Machine-learning estimates, not calculations

Formula & System & Functional & Pair binding energy at total charge +1 [eV] \\
\hline
rutile GeO2 & C on Ge's site next to interstitial Na & estimated HSE06 & 0.64 \\